According to ML-r²SCAN, YRuAlN (P4/nmm) has a C11 of 221 GPa. At the ML-r²SCAN level, Y₂CdS (Cmcm) shows an imaginary part of the interband dielectric function at 2 eV of 9. At the ML-r²SCAN level, Mg₈Ag₂In (C2/m) shows an imaginary part of the interband dielectric function at 2 eV of 15. At the ML-r²SCAN level, PdSF₂ (P2₁) shows a splitting of the top two valence bands of 0.14 eV. At the ML-r2SCAN+rVV10 level, CrMo₂Te₆ (C2/m) shows a lightness (L*) of 71. According to ML-r²SCAN, NdAgOS (P4/nmm) has a zero-point energy (ZPE) of 38 meV/atom. At the ML-r²SCAN level, Sr₃Ir₂Mg₄ (C2/m) shows a sound velocity vT (shear mode) of 1.9 km s⁻¹. According to ML-r²SCAN, Sr2B2S7 (C2/c) has a phonon free energy at 600 K of -93 meV/atom.